{"compound": "CoSnO₃", "space_group": "#148", "system": "Co on the Sn site (Co_Sn), at the chemical potential limit most favorable to the defect", "method": "ML-r²SCAN with HSE06 band edges", "remark": "further charges may be stable", "energy of formation for net charge -1 with the electron chemical potential at the VBM [eV]": 2.82}
{"compound": "Hg₂MnMoS₆", "space_group": "#143", "method": "ML-r²SCAN+rVV10", "Fermi-level spin polarization magnitude [%]": 25.5}